# Learned estimates of DFT results for possibly hypothetical materials (not calculations)

When interstitial H in Cu3TaTe4 (P-43m) is calculated with ML-r2SCAN+rVV10 with HSE06 band edges (remark: further charges may be stable), the transition level above valence band (0/-1) is 0.81 eV.

We ran ML-DD-RSH-CAM on the I_Se defect in La2Ag2O2TeSe (P4mm, #99) (remark: further charges may be stable) and found that its transition level above valence band (0/-1) is 2.26 eV.